{"compound": "sodium cadmium fluoride (Na₂CdF₄)", "space_group": "I-42m, No. 121", "method": "ML-r2SCAN + SOC", "valence-band spin-splitting strength α_v [eV Å]": 0.0744}
{"compound": "cesium rubidium selenide (Cs₆Rb₄Se₁₅)", "space_group": "Pmm2, No. 25", "method": "ML-r2SCAN + SOC", "valence-band spin-splitting strength α_v [eV Å]": 0.0859}
{"compound": "CsAgBrCl", "space_group": "P4/nmm, No. 129", "method": "ML-r2SCAN + SOC", "valence-band spin-splitting strength α_v [eV Å]": 0.0000}
{"compound": "rubidium mercury zinc selenide (Rb₂HgZn₂Se₄)", "space_group": "C2/m, No. 12", "method": "ML-r2SCAN + SOC", "valence-band spin-splitting strength α_v [eV Å]": 0.0000}
{"compound": "rubidium silver sulfide (RbAgS)", "space_group": "Cmcm, No. 63", "method": "ML-r2SCAN + SOC", "valence-band spin-splitting strength α_v [eV Å]": 0.0000}
{"compound": "SrYON", "space_group": "P4/mmm, No. 123", "method": "ML-r2SCAN + SOC", "valence-band spin-splitting strength α_v [eV Å]": 0.0000}
{"compound": "Na₃BaSr₂BiAs₂", "space_group": "Amm2, No. 38", "method": "ML-r2SCAN + SOC", "valence-band spin-splitting strength α_v [eV Å]": 0.1192}
{"compound": "La₆TiAg₄PbO₁₄", "space_group": "Cc, No. 9", "method": "ML-r2SCAN + SOC", "valence-band spin-splitting strength α_v [eV Å]": 0.1384}
{"compound": "KMgN", "space_group": "P4/nmm", "method": "ML-r2SCAN + SOC", "valence-band spin-splitting strength α_v [eV Å]": 0.0000}
{"compound": "KAlWO5", "space_group": "C2/c", "method": "ML-r2SCAN + SOC", "valence-band spin-splitting strength α_v [eV Å]": 0.0000}
{"compound": "francium indium bromide (Fr₃InBr₆)", "space_group": "P4₂/m, No. 84", "method": "ML-r2SCAN + SOC", "valence-band spin-splitting strength α_v [eV Å]": 0.0000}
{"compound": "barium strontium germanide (BaSrGe)", "space_group": "P4/nmm, No. 129", "method": "ML-r2SCAN + SOC", "valence-band spin-splitting strength α_v [eV Å]": 0.0000}
{"compound": "Y8CuBi7S23", "space_group": "P21/m", "method": "ML-r2SCAN + SOC", "valence-band spin-splitting strength α_v [eV Å]": 0.0000}
{"compound": "sodium magnesium arsenide (Na₄MgAs₂)", "space_group": "R-3m, No. 166", "method": "ML-r2SCAN + SOC", "valence-band spin-splitting strength α_v [eV Å]": 0.0000}
{"compound": "barium calcium chromium oxide (BaCaCr₂O₈)", "space_group": "R-3, No. 148", "method": "ML-r2SCAN + SOC", "valence-band spin-splitting strength α_v [eV Å]": 0.0000}
{"compound": "Sr2CeH8", "space_group": "Immm", "method": "ML-r2SCAN + SOC", "valence-band spin-splitting strength α_v [eV Å]": 0.0000}
{"compound": "SrGeF₆", "space_group": "R-3, No. 148", "method": "ML-r2SCAN + SOC", "valence-band spin-splitting strength α_v [eV Å]": 0.0000}
{"compound": "barium tantalum oxide (Ba₃Ta₂O₈)", "space_group": "C2/c, No. 15", "method": "ML-r2SCAN + SOC", "valence-band spin-splitting strength α_v [eV Å]": 0.0000}
{"compound": "SrSeO4", "space_group": "Pnma", "method": "ML-r2SCAN + SOC", "valence-band spin-splitting strength α_v [eV Å]": 0.0000}
{"compound": "KGeBrF₂", "space_group": "P2₁/m, No. 11", "method": "ML-r2SCAN + SOC", "valence-band spin-splitting strength α_v [eV Å]": 0.0000}
{"compound": "CuNbHSO₆", "space_group": "P2₁/c, No. 14", "method": "ML-r2SCAN + SOC", "valence-band spin-splitting strength α_v [eV Å]": 0.0000}
{"compound": "Ag₂SnSe₂O", "space_group": "Cmc2₁, No. 36", "method": "ML-r2SCAN + SOC", "valence-band spin-splitting strength α_v [eV Å]": 0.3300}
{"compound": "N₈H₅FO₄", "space_group": "F-43m, No. 216", "method": "ML-r2SCAN + SOC", "valence-band spin-splitting strength α_v [eV Å]": 0.0006}
{"compound": "NaMgAsO₄", "space_group": "Cmcm, No. 63", "method": "ML-r2SCAN + SOC", "valence-band spin-splitting strength α_v [eV Å]": 0.0000}